Predictions of a model fitted to DFT for materials that may not exist (not first-principles results).

ML-r2SCAN with HSE06 band edges run on Cu2InAlS4 [I-42m], Mg on In's site, in the growth that favours it most (remark: further charges may be stable) finished: ΔHf (EF = E_VBM + Eg/2) = 0.1 eV
ML-r2SCAN+rVV10 run on NbSe₂/monolayer BiOBr finished: work of separation without relaxation = 0.2 J m⁻²
ML-r2SCAN, quasi-harmonic to first order run on Y₄MnBi₂B₂Ru [Immm] finished: mean linear thermal expansion coefficient at 300 K from r2SCAN = 10 ppm/°C
ML-r2SCAN with HSE06 band edges run on feldspar-type SrGa₂Si₂O₈, aluminum replacing silicon (remark: further charges may be stable) finished: (+1/0) level relative to the valence band maximum = 0.6 eV